(010)-oriented Al2Cr4Pd3Pt5 surface [Cm] by an ML model of the study of adsorption in HSE06 (starting from r²SCAN+rVV10's structures) -> adsorption energy of C by HSE06 2.49 eV
Pb5Po2Te2 [P4/nmm], (102) surface by ML-r²SCAN -> surface energy 0.23 J/m2
Na2K2HgSb2 [R-3m] by ML-r²SCAN+rVV10 -> mean electron mass 0.29 m_e
BiMg2O6V [Cmcm] by ML-HSE -> electronic permittivity 3.65